C$_{28}$H$_{30}$MnN$_4$O$_8$ (P$\bar{1}$) was studied in ML-DFT-HSE06, where its estimated band gap E$_g$ equals 2.81 eV.